Neural-network predictions (not first-principles results):

ML-HSE06 with spin-orbit coupling where it matters, over all directions run on SnZr2O6 (space group No. 136) finished: conduction-band effective mass = 0.7 m₀
ML-r²SCAN+rVV10 run on bilayer TaRuS4 (remark: this method failed a lab check) finished: work of separation = 0.36 J m-2